diplatinum silicide (101) covered by silicon disulfide (100) / ML-r2SCAN+rVV10 (remark: this method failed a lab check) / separation work 0.46 J/m²